Approximate values from a learned model for real and hypothetical materials.

Task: estimate the ML-r2SCAN+rVV10 result for amorphous Ge38Se31Te31 (remark: a learned potential made the glass).
Answer: formation energy -0.06 eV/atom

Q: What does ML-r2SCAN+rVV10 give for Ce₅Si₃Br in #193?
A: The formation energy is -0.90 eV/atom.

Q: What does ML-r²SCAN give for BaCaLa₄In₆ in #139?
A: The bulk modulus is 42.7 GPa.

Task: estimate the ML-r2SCAN+rVV10 result for the (011) surface of DyBiO3 in Ibca.
Answer: surface energy 0.89 J/m2

Task: estimate the ML-r2SCAN+rVV10 with HSE06 band edges result for ML molybdenum ditelluride/indium (001) (remark: this method failed a lab check).
Answer: electron barrier 0.46 eV

Q: What does ML-r2SCAN+rVV10 give for a neutral magnesium vacancy defect in Mg₆Si₂NiAg₃ in #164 (Mg-rich limit)?
A: The formation energy is 0.92 eV.

Task: estimate the ML-r²SCAN result for Co₃RhIrPt in #146.
Answer: shear modulus 101 GPa

Q: What does ML-HSE give for W on Ta's site in Sr2TaN3 in C2/c (remark: further charges may be stable)?
A: The transition level above valence band (0/-1) is 3.16 eV.

Task: estimate the ML-GGA-PBEsol result for LaHf₃Sb₂C₂N₄ in #119.
Answer: bulk modulus 98 GPa

Q: What does ML-r²SCAN give for Na₄SnSb₃(111) in #229?
A: The surface energy is 0.27 J/m2.

Q: What does ML-DD-RSH-CAM with spin-orbit coupling give for BaGa₂GeSiO₈ in #14?
A: The estimated band gap is 8.00 eV.

Task: estimate the ML-r2SCAN+rVV10 with HSE06 band edges result for tetragonal silver indium sulfide (103) contacted by hexagonal tungsten mononitride (0001) (remark: this method failed a lab check).
Answer: electron barrier 0.22 eV